Properties predicted by machine learning for real and hypothetical materials

We ran ML-r²SCAN on a (101)-oriented Ga₂ZrO₅ surface (Pnnm) (from the bulk band edges) and found that its ionization potential is 7.24 eV.
We ran ML-RPBE on a (100)-oriented CoAlAu surface (P2₁/m) and found that its nitrogen adsorption energy calculated with the RPBE functional is 1.27 eV.
We ran ML-r²SCAN on Hf₂B₂C (P6₃/mmc) and found that its E_form is -1.04 eV/atom.
We ran ML-r2SCAN+rVV10 on Cs₄In₂AgSb₃ (Pnma) and found that its bulk modulus is 16.0 GPa.
When a Zn vacancy defect in Cd₃ZnSe₄ (P-43m) (growth conditions most conducive to defect formation) is calculated with ML-r2SCAN with HSE06 band edges (remark: further charges may be stable), the E_form (EF at midgap) is 1.65 eV.
We ran ML-r2SCAN+rVV10 on PuB (Cmcm) and found that its bulk modulus is 81 GPa.
When Y₁₅NbAl₃Te₁₄ (Cmme) is calculated with ML-r²SCAN, the E_form is -1.38 eV/atom.
We ran ML-r2SCAN+rVV10 on LaRh(010) [Cmcm] on a BaSrTi₂O₆(100) [I4mm] [perovskite (110)] substrate, fit 2 (remark: this method failed a lab check) and found that its W_sep is 1.33 J m-2.
When a (11-20)-oriented MgS surface (R-3) is calculated with ML-r2SCAN+rVV10, the ionization potential is 6.35 eV.
When the Cd₀.₃₁₂₅Zn₀.₆₈₇₅Se/Zn₀.₇₅Mg₀.₂₅Se₀.₉₃₇₅Te₀.₀₆₂₅ heterojunction, (001) orientation, at the in-plane lattice constant of Zn₀.₇₅Cd₀.₂₅Se is calculated with ML-HSE06+SOC (remark: this method failed a lab check), the ΔEv (Zn₀.₆₈₇₅Cd₀.₃₁₂₅Se relative to Zn₀.₇₅Mg₀.₂₅Se₀.₉₃₇₅Te₀.₀₆₂₅) is 0.07 eV.
We ran ML-r²SCAN on CeGd₃Te₂O₄ (Pbcm) and found that its ε∞ is 6.52.
When Al₂Zn₂Co₈Sn₄Mo (Pmma) is calculated with ML-r²SCAN, the plasma frequency ωp is 2.88 eV.
We ran ML-HSE on PbSnO₄ (Pbcn) and found that its ε∞ is 4.95.
When SrPdF₆ (R-3m) is calculated with ML-r2SCAN+U, the electron band mass is 2.17 m_e.
We ran ML-r2SCAN with HSE06 band edges on Zr on O's site in K2OsO4 (C2/m) (remark: further charges may be stable) and found that its (-/0) CTL above the VBM is 2.25 eV.
We ran ML-r²SCAN on ZnAu₂S₄ (I4₁/amd) and found that its valence-band hole effective mass is 1.19 m_e.
We ran ML-r²SCAN on amorphous barium silicon titanium oxide (Si/(Ba+Si+Ti) = 0.22, Ti/(Ba+Si+Ti) = 0.04) (remark: a learned potential made the glass) and found that its static dielectric constant is 15.2.
When a (110)-oriented SrMg₃GaPd₄Pt surface (P4/mbm) is calculated with ML-r²SCAN, the E_surf is 1.14 J m-2.
We ran ML-vdW-DF3-opt2 on Ge₃₉P₂Te₄₀S₃₉ (P1) and found that its predicted energy gap is 0.23 eV.
We ran ML-r2SCAN+rVV10 on NiCuGaSb₃ (Cmcm) and found that its E_form is -0.02 eV/atom.
When LaScAs2 (R-3m) is calculated with ML-GW (G0W0 from HSE06), the predicted energy gap is 0.21 eV.
When Nb₂RhB₅ (R-3m) is calculated with ML-r²SCAN, the bulk modulus is 277 GPa.
When V₂In₁₀Ga₁₀TeMo₂ (P-43n) is calculated with ML-r²SCAN, the predicted energy gap is 0.00 eV.
We ran ML-HSE on In₆SnTe₁₀ (C2) and found that its predicted energy gap is 1.46 eV.
When Cs₃SbTe₄ (Pnma) is calculated with ML-HSE, the ε∞ is 4.89.
We ran ML-r2SCAN+rVV10 on amorphous InAlTiON (25.7 at.% In, 12.5 at.% Al, 2 at.% Ti, 56.8 at.% O and 3 at.% N) (remark: a learned potential made the glass) and found that its Young's modulus E is 117 GPa.
We ran ML-r2SCAN+rVV10 with HSE06 band edges on GeTe(11-20) [R3m] on top of PrScO₃(100) [Pnma] (remark: 4f levels left out) and found that its ΔEv (GeTe relative to PrScO₃) is 3.58 eV.
When TlAlF₄ (I4/mcm) is calculated with ML-r²SCAN (remark: without LO-TO splitting), the maximum zone-center phonon frequency (no LO-TO splitting) is 661 cm⁻¹.
We ran ML-r2SCAN+rVV10 on the δ-MoN-type MoN(0001)–CuPd(110) interface (remark: this method failed a lab check) and found that its W_sep is 2.75 J m-2.
We ran ML-HSE on La₃Mg₈BiO₁₆ (P-1) and found that its ε∞ is 3.67.
When amorphous Pt66Ti34 oxide is calculated with ML-r2SCAN+rVV10 (remark: a learned potential made the glass), the per-atom formation energy is -1.95 eV/atom.
When a (0001)-oriented Ca₃Pt₂ surface (R-3) is calculated with ML-r²SCAN, the E_surf is 0.72 J m-2.